{"formula": "a-Al₂O₃-MgO-SiO₂-B₂O₃ (molar ratio 27.7:47.3:17.6:7.4)", "xc": "ML-r2SCAN with HSE06's shift", "remark": "a learned potential made the glass; this method failed a lab check", "predicted optical gap E_opt from Tauc extrapolation [eV]": 5.53}
{"formula": "a-SiO₂-GeO₂-Ta₂O₅ (molar ratio 89.1:7.3:3.6)", "xc": "ML-r2SCAN with HSE06's shift", "remark": "a learned potential made the glass; this method failed a lab check", "predicted optical gap E_opt from Tauc extrapolation [eV]": 6.18}
{"formula": "a-Nb₂O₅-Bi₂O₃-P₂O₅ (molar ratio 44:32:24)", "xc": "ML-r2SCAN with HSE06's shift", "remark": "a learned potential made the glass; this method failed a lab check", "predicted optical gap E_opt from Tauc extrapolation [eV]": 4.04}
{"formula": "a-SnO₂-Ga₂O₃-GeO₂-WO₃ (molar ratio 83.4:7:5.3:4.3)", "xc": "ML-r2SCAN with HSE06's shift", "remark": "a learned potential made the glass; this method failed a lab check", "predicted optical gap E_opt from Tauc extrapolation [eV]": 2.57}
{"formula": "a-Se₆₁Sb₁₉Ge₁₂As₈", "xc": "ML-r2SCAN with HSE06's shift", "remark": "a learned potential made the glass; this method failed a lab check", "predicted optical gap E_opt from Tauc extrapolation [eV]": 1.58}
{"formula": "a-Te₅₉Ta₄₁", "xc": "ML-r2SCAN with HSE06's shift", "remark": "a learned potential made the glass; this method failed a lab check", "predicted optical gap E_opt from Tauc extrapolation [eV]": 1.60}
{"formula": "amorphous Si57La23Ni20 oxide", "xc": "ML-r2SCAN with HSE06's shift", "remark": "a learned potential made the glass; this method failed a lab check", "predicted optical gap E_opt from Tauc extrapolation [eV]": 5.70}
{"formula": "amorphous Hf47B32Fe14Sc7 oxide", "xc": "ML-r2SCAN with HSE06's shift", "remark": "a learned potential made the glass; this method failed a lab check", "predicted optical gap E_opt from Tauc extrapolation [eV]": 4.64}